Subject: Se0.94Te0.06 ML-estimated energy gap
Hi, the value is 1.64 electron volts.
Subject: AgAlP1.96As0.04S6 ML-estimated energy gap
Hi, the value is 2.63 electron volts.